According to ML-HSE06 hybrid DFT, a Mn-for-In substitution (MnIn) in AgInSeS (Cc, monoclinic) (remark: further charges may be stable) has an acceptor ionization energy (0/-) of 0.2 eV.
At the ML-HSE06 hybrid DFT level, Bi on Ge's site in PdGeO4 (C2/m) (remark: further charges may be stable) shows an acceptor ionization energy (0/-) of 2.2 eV.
At the ML-HSE06 with spin-orbit coupling where it matters, over all directions level, Sr₈O₇(O₂) (Immm, orthorhombic) shows an effective mass of electrons of 0.7 mₑ.
According to ML-r2SCAN meta-GGA, NiAu₇Zn₂ (I4/mmm, tetragonal) has a predicted bandgap of 0.0 eV.
At the ML-HSE06 + SOC level, an In₀.₆₂₅Al₀.₃₇₅As₀.₅P₀.₅/Zn₀.₃₇₅Cd₀.₃₁₂₅Mg₀.₃₁₂₅Se heterostructure (substrate: InP(001)) (remark: this method failed a lab check) shows a conduction-band offset (Zn₀.₃₇₅Cd₀.₃₁₂₅Mg₀.₃₁₂₅Se minus In₀.₆₂₅Al₀.₃₇₅As₀.₅P₀.₅) of -0.1 eV.
At the ML-r2SCAN+rVV10 level, YPdGa₃ (Pm3̄m, cubic) shows a predicted bandgap of 0.0 eV.
At the ML-r2SCAN+rVV10 with HSE06 band edges level, the tetragonal Ti₅Se₄(110)/cubic NaCl(100) contact, coincidence cell 2 (remark: this method failed a lab check) shows an electron injection barrier of 2.0 eV.
At the ML-r2SCAN meta-GGA level, Ba₂NBr(101̄7) (R3̄m, rhombohedral) shows a surface energy σ of 0.3 J/m².
According to ML-r2SCAN meta-GGA, ordered CdPb₃Se₃.₅S₀.₅ (P6₃mc, hexagonal) has a hole effective mass of 0.5 mₑ.
According to ML-HSE06 hybrid DFT, Mn₂MoO₉ (P2, monoclinic) has a predicted bandgap of 1.9 eV.
At the ML-r2SCAN+rVV10 level, Ga(NH₃)(NH₂)F₂ (Pc, monoclinic) shows a predicted bandgap of 5.0 eV.
According to ML-HSE06 hybrid DFT, Tb2SnTe (P-4m2) (remark: 4f levels left out) has a predicted bandgap of 0.0 eV.
According to ML-r2SCAN meta-GGA, Y2Th3InCoSn6 (P4/mmm) has a plasma energy ħω_p of 3.5 eV.
At the ML-r2SCAN+rVV10 with HSE06 band edges level, a rhombohedral Al₂O₃(0001)/orthorhombic LaOS(110) junction, coincidence cell 2 shows a valence-band offset (Al₂O₃ minus LaOS) of -3.6 eV.
At the ML-RPBE level, CaCr₂Se₄(100) (P2/m, monoclinic) shows a RPBE adsorption energy of H of 0.6 eV.
According to ML-r2SCAN meta-GGA, Si₀.₆₈Y₀.₂₁Ta₀.₁₁O₁.₉₅ glass (remark: a learned potential made the glass) has a formation energy of -3.1 eV atom⁻¹.